- non-crystalline Zr<sub>0.71</sub>Al<sub>0.13</sub>Ti<sub>0.12</sub>Hf<sub>0.04</sub>O<sub>1.935</sub>: ML-r2SCAN+rVV10 (remark: a learned potential made the glass) energy of formation -3.6 eV/atom
- a-Ge<sub>0.7</sub>Hf<sub>0.3</sub>O<sub>2</sub> deposited on monolayer molybdenum disulfide: ML-r2SCAN with hybrid band edges (remark: a learned potential made the glass; this method failed a lab check) CBO (insulator relative to the semiconductor) 1.1 eV
- Fm-3m ZrN(100) on P63/mmc SrCuAs(10-10): ML-r2SCAN+rVV10 with HSE06 band edges (remark: this method failed a lab check) n-SBH 0.3 eV
- MgAu4 (I4/m), (310) surface: ML-r2SCAN work function Φ 4.7 eV
- FeSi53 (F-43m): ML-HSE06 predicted E<sub>g</sub> 0.8 eV
- RaTi<sub>2</sub>Cr<sub>2</sub>O<sub>10</sub> (No. 11), O vacancy defect (Vac<sub>O</sub>): ML-DD-RSH-CAM (remark: further charges may be stable) (+/0) charge transition level above the VBM 2.9 eV
- Cs<sub>3</sub>K<sub>3</sub>Fe<sub>4</sub>F<sub>18</sub> (No. 194), (11-20) surface plane, from the bulk band edges: ML-HSE06 ionization potential (IP) 8.6 eV
- orthorhombic germanium selenide (001) on a tetragonal Ba<sub>2</sub>Nb<sub>5</sub>O<sub>9</sub>(001) substrate: ML-r2SCAN+rVV10 (remark: this method failed a lab check) work per unit area to separate the interface into two free surfaces 0.8 J/m²